Machine-learning estimates for real and hypothetical materials:

* amorphous Si81Zn15B4 oxide: ML-r2SCAN+rVV10 (remark: a learned potential made the glass) material density 2.5 g/cm³
* amorphous Si70Ru21Ti9 oxide: ML-r2SCAN+rVV10 (remark: a learned potential made the glass) material density 2.9 g/cm³
* a-Hf-La-Al-Ta-O (cation ratio Hf:La:Al:Ta = 75:12:7:6): ML-r2SCAN+rVV10 (remark: a learned potential made the glass) material density 8.7 g/cm³
* amorphous Fe80Ta5Si8B7 alloy (at.%): ML-r2SCAN meta-GGA (remark: a learned potential made the glass) material density 8.0 g/cm³
* a-Ta16Ga12Ge16Se56 (at.%): ML-r2SCAN+rVV10 (remark: a learned potential made the glass) material density 5.9 g/cm³
* a-SnO2–ZnO–In2O3 (82.5 mol% SnO2, 11.6 mol% ZnO, 5.8 mol% In2O3): ML-r2SCAN+rVV10 (remark: a learned potential made the glass) material density 6.6 g/cm³
* a-(SiO2)0.467(HfO2)0.422(La2O3)0.111: ML-r2SCAN+rVV10 (remark: a learned potential made the glass) material density 5.8 g/cm³
* amorphous Nb53La27Si20 oxide: ML-r2SCAN+rVV10 (remark: a learned potential made the glass) material density 4.7 g/cm³
* a-(Al2O3)0.525(Y2O3)0.169(SrO)0.305: ML-r2SCAN+rVV10 (remark: a learned potential made the glass) material density 3.8 g/cm³
* a-In25Ag11Te64 (at.%): ML-r2SCAN+rVV10 (remark: a learned potential made the glass) material density 6.1 g/cm³
* amorphous Se26Ge12Te62: ML-r2SCAN+rVV10 (remark: a learned potential made the glass) material density 5.2 g/cm³
* amorphous B85Ta6Fe5Si4 oxide: ML-r2SCAN+rVV10 (remark: a learned potential made the glass) material density 2.5 g/cm³
* amorphous Cu57Ta12B31 alloy (at.%): ML-r2SCAN meta-GGA (remark: a learned potential made the glass) material density 9.5 g/cm³
* amorphous Zr55P36Hf9 oxide: ML-r2SCAN+rVV10 (remark: a learned potential made the glass) material density 4.5 g/cm³
* a-(B2O3)0.72(La2O3)0.19(Ga2O3)0.09: ML-r2SCAN+rVV10 (remark: a learned potential made the glass) material density 3.5 g/cm³
* a-(PbO)0.824(B2O3)0.129(Al2O3)0.047: ML-r2SCAN+rVV10 (remark: a learned potential made the glass) material density 7.2 g/cm³